Surrogate-model predictions for real and hypothetical materials (not calculations).

[ML-r²SCAN] Ti3Nb9Zn2W2 [P1]: formation energy = -0.01 eV per atom
[ML-HSE06 with spin–orbit coupling] interface of GaAs0.5625Sb0.4375 with In0.8125Ga0.1875As0.1875P0.8125, strained to In0.125Al0.875As (001) (remark: this method failed a lab check): hole barrier from the first layer into the second = 0.76 eV
[ML-r²SCAN+rVV10 with HSE06 band edges] Ba3SbN [P63/mmc], Sr on Ba's site, in the growth that favours it most (remark: further charges may be stable): formation energy with Fermi level in mid gap = 0.16 eV
[ML-r²SCAN with HSE06 band edges] ZnO (000-1) covered by YAg (remark: this method failed a lab check): electron barrier = -0.11 eV
[ML-r²SCAN+rVV10] C14H16VP2O6 [#14]: hole mass = 24.2 m_e
[ML-r²SCAN+rVV10] Si0.5Ti0.5O0.706N0.863 glass (remark: a learned potential made the glass): Young's modulus = 152 GPa
[ML-r²SCAN+rVV10] Dy2Y2H16C21 [P63mc] (remark: 4f levels left out): predicted band gap = 1.53 eV
[ML-r²SCAN] amorphous Si85Sc15 oxynitride with 22% N (remark: a learned potential made the glass): predicted gap with tail states = 3.39 eV
[ML-PBEsol] B7Fe2 [#55], (001) surface: work function = 5.25 eV
[ML-r²SCAN+rVV10] CuPd(110) on TiSi(001) (FeB structure) (remark: this method failed a lab check): work of separation = 3.63 J/m²
[ML-r²SCAN+rVV10] tetragonal Ca2ZnN2 (001) covered by body-centered cubic Ta (111) (remark: this method failed a lab check): work of separation = 2.68 J/m²
[ML-r²SCAN] In7GeRuO8 [F-43m], at 300 K: isotopically pure lattice thermal conductivity = 4.7 W/(m K)